# Output of a DFT surrogate for possibly hypothetical materials (not calculations)

Calculations on the NiPd$_3$Ga$_4$(110) surface (P4/mbm, tetragonal) with ML-BEEF-vdW, on RPBE's structures yield a ΔE$_{ads}$ of H* (DFT, BEEF-vdW) of 0.0 eV. Calculations on the Y$_2$GeSe(0001) surface (R$\bar{3}$m, rhombohedral) with an ML model of the study of adsorption in HSE06+D4 (starting from r²SCAN's structures) yield an E$_{ads}$(O) from HSE06+D4 of -1.9 eV. With an ML model of the study of adsorption in HSE06 (starting from r²SCAN's structures), we obtain for the (121) surface of SrCa2La7Mg14Al8 (P4/m) a hydrogen adsorption energy calculated with the HSE06 hybrid functional of -0.9 eV. With ML-RPBE, we obtain for the SbNi$_2$Pd(110) surface (Fm$\bar{3}$m, cubic) a RPBE-calculated nitrogen adsorption energy ΔE_N* of 0.6 eV. Calculations on the Y$_2$Nb$_4$GaSn(010) surface (Cm, monoclinic) with ML-RPBE yield a RPBE adsorption energy of CO of -2.6 eV. With an ML model of the study of adsorption in HSE06+D4 (starting from r²SCAN's structures), we obtain for the YFe$_3$(0001) surface (P6$_3$/mmc, hexagonal) an energy of adsorption of CH$_3$ from the D4-corrected HSE06 hybrid functional of 0.0 eV. Calculations on the Mn$_4$Pt$_2$Si(001) surface (Pmmm, orthorhombic) with ML-RPBE yield a RPBE-calculated hydrogen adsorption energy ΔE_H* of -0.3 eV. Calculations on the Ca$_2$Si(100) surface (Pnma, orthorhombic) with ML-RPBE yield a RPBE-calculated nitrogen adsorption energy ΔE_N* of -0.5 eV. Calculations on the BaIn(110) surface (Pm$\bar{3}$m, cubic) with ML-RPBE yield a RPBE-calculated nitrogen adsorption energy ΔE_N* of 0.3 eV. With an ML model of the study of adsorption in HSE06 (starting from r²SCAN+rVV10's structures), we obtain for the (010) surface of Ba2Pd10H (Cmm2) an oxygen adsorption energy calculated with the HSE06 hybrid functional of 0.5 eV. With ML-RPBE, we obtain for the Ba$_6$Sr$_6$CuAgSb$_4$(001) surface (I4mm, tetragonal) a RPBE-calculated nitrogen adsorption energy ΔE_N* of -0.9 eV. Calculations on the TaZr$_4$Cu$_{27}$(0001) surface (R3m, rhombohedral) with ML-RPBE yield a RPBE-calculated carbon adsorption energy ΔE_C* of 2.7 eV. Calculations on the (100) surface of Ti3AlN (Pm-3m) with ML-r²SCAN yield an energy of hydrogen adsorption with the regularized-restored SCAN (r²SCAN) functional of -0.8 eV. Calculations on the Ba$_3$La$_3$Mg$_4$Sc$_2$(103) surface (P4/mmm, tetragonal) with ML-r²SCAN yield a COOH adsorption energy (r2SCAN) of -2.8 eV. With ML-RPBE, we obtain for the Pt$_2$SbTe(10$\bar{1}$1) surface (R3m, rhombohedral) a RPBE adsorption energy of OOH of 4.1 eV. With ML-RPBE, we obtain for the Mn$_4$Ir$_5$Au$_3$Al$_2$(101) surface (P4mm, tetragonal) a RPBE-calculated oxygen adsorption energy ΔE_O* of -0.2 eV.